Values estimated by a neural network for materials that may not exist

With ML-r2SCAN, we obtain for Mg4Au2In5 (space group P2/m) an elastic constant (C11) of 87 GPa. Calculations on C4H10N4Ta2 (space group P2_1/c) with ML-r2SCAN+rVV10 yield a distance to the next valence band of 0.008 eV. Calculations on Ni8AlSb2 (space group C2/m) with ML-r2SCAN yield a daylight through a 10 nm film of 30.3 %. With ML-r2SCAN+rVV10 with HSE06 band edges, we obtain for cubic LaMg(110) on top of cubic C(100) (remark: this method failed a lab check) a hole barrier of 1.18 eV. Calculations on Cs3B2(PO4)3 (space group Cmc21) with ML-r2SCAN yield a vibrational free energy (1000 K) of -183 meV/atom. With ML-r2SCAN, we obtain for Pd9Zn2P (space group P4/mmm) a reflectance (633 nm) of 63.9 %. Calculations on K10Ni2BrClO4 (space group Cc) with ML-r2SCAN+rVV10 shifted to the HSE06 gap yield a refractive index at 589 nm (along c) of 1.86. Calculations on S2O3F2 (space group P-1) with ML-r2SCAN+rVV10 and r2SCAN yield an electron polaron mass of 6.6 m_e. Calculations on LiAuGe (space group Cm) with ML-r2SCAN yield a reflectance (633 nm) of 56.4 %. Calculations on CoNi3Pd2 (space group P4/mmm) with ML-r2SCAN yield a largest atomic moment of 2.07 μB. Calculations on MgCo6Cu2F18 (space group C2/c) with ML-r2SCAN+U yield a highest phonon frequency of 550 cm-1. With ML-r2SCAN with spin–orbit coupling, we obtain for C4H3Cl3N2 (space group P-1) a valence spin splitting of 0.00 meV. With ML-r2SCAN+U, we obtain for Ca6NiRu2O12 (space group C2/m) a Debye temperature of the mean phonon frequency of 625 K. With ML-r2SCAN+rVV10, we obtain for Ni3BiN (space group Pm-3m) a density of 10.8 g/cm³. Calculations on NbRhP2 (space group Pnma) with ML-r2SCAN yield a resistivity times mean free path along best axis of 16.0 ×10⁻¹⁶ Ω m². Calculations on LaNi5Bi3 (space group Cmcm) with ML-r2SCAN yield an interband ε2 (3 eV) of 12.4. Calculations on GeMnSn (space group P6_3/mmc) with ML-r2SCAN yield a resistivity times mean free path along best axis of 12.0 ×10⁻¹⁶ Ω m². Calculations on Ga3Co11Si8B6 (space group P2) with ML-r2SCAN yield a magnetisation of 0.024 T. With ML-HSE06, we obtain for BaCu2SnO4 (space group P3121) an estimated least direct gap of 1.95 eV. Calculations on BeCdS2 (space group I4_1/amd) (temp. 300 K) with ML-r2SCAN yield a lattice thermal conductivity of 3.36 W/(m K). Calculations on CaSn3Te4 (space group I4/mmm) with ML-r2SCAN+rVV10 shifted to the HSE06 gap yield a refractive index at long wavelengths of 5.48. Calculations on Y4PdPt3 (space group Pmm2) with ML-r2SCAN yield an estimated band gap with spin-orbit coupling of 0.00 eV. Calculations on HfNbTe (space group P4_2/mcm) with ML-r2SCAN yield a lowest plasma frequency of 1.68 eV. Calculations on MnAl20Fe12Co3Cu4 (space group Pm) with ML-r2SCAN yield a resistivity times mean free path along best axis of 20.1 ×10⁻¹⁶ Ω m². Calculations on tetragonal Ti5Se4(110) on top of tetragonal SnF4(001) with ML-r2SCAN+rVV10 with HSE06 band edges (remark: this method failed a lab check) yield a hole barrier of 5.51 eV. Calculations on Cd3ZnV4O14 (space group P1) with ML-r2SCAN yield a distance to the next conduction band of its spin of 0.03 eV. With ML-r2SCAN+rVV10, we obtain for RuAl(110) on top of N-ended ε-Fe2N-type Ta2N(−12−11) (remark: this method failed a lab check) a contact angle of 65 degrees. With ML-r2SCAN, we obtain for Sr2CoZnC (space group P4/mmm) a largest spin moment within a sphere of 1.21 μB. Calculations on Al3Sn2F17 (space group C2) with ML-r2SCAN yield a cohesive energy of 4.75 eV/atom. With ML-HSE06, we obtain for CdBeSe2 (space group Pna2_1) an estimated least direct gap with spin-orbit coupling of 2.69 eV. Calculations on ZrRuIn5 (space group P4/mmm) with ML-r2SCAN yield an interband ε2 (1.5 eV) of 17.3. Calculations on Ca3Au7Ga4 (space group F-43m) with ML-r2SCAN yield a states at the Fermi level of 0.360 per eV per atom.